# Approximate values from a learned model for materials that may not exist

With ML-r²SCAN+D4, we obtain for the (100) surface of CsMgBr3 (space group Pm-3m) a surface energy per unit area of 0.23 J/m². With ML-r²SCAN+rVV10, we obtain for the (10-10) surface of Bi2Te3 (space group P63cm) a surface energy per unit area of 0.43 J/m². Calculations on the (010) surface of Mn16SnGe15O48 (space group P1) with ML-r²SCAN+U yield a surface energy per unit area of 0.95 J/m². Calculations on the (20-1) surface of La2IrAg (space group P21/m) with ML-DFT (r2SCAN) yield a surface energy per unit area of 0.79 J/m².